{"formula": "InZr2", "sg": "I4/mcm", "case": "(3 3 2) surface", "xc": "ML-DFT (r2SCAN)", "WF [eV]": 4.00}
{"formula": "Ir2BiO7", "sg": "C2/c", "case": "(0 0 1) surface", "xc": "ML-DFT (r2SCAN)", "WF [eV]": 5.87}